Properties predicted by machine learning for known or invented materials.

At the ML-r²SCAN+rVV10 level, Ar2Cu6Au6Se25 in P-1 (at 300 K) shows a median heat-carrier speed of 1.39 km s⁻¹. At the ML-r²SCAN+rVV10 shifted to the HSE06 gap level, AsH2Br3 in P63/mmc shows a long-wavelength refractive index of 2.16. According to ML-r²SCAN+U shifted to the HSE06 gap, NaTlCo$_2$NiF$_{10}$ in P$\bar{4}$ has a refractive index along the c axis at 589 nm of 1.65. At the ML-r²SCAN+rVV10 level, SnGeTe$_2$Se$_2$ in P1 (calculated at 300 K) shows a frequency at 90% cumulative lattice thermal conductivity of 65.9 cm-1.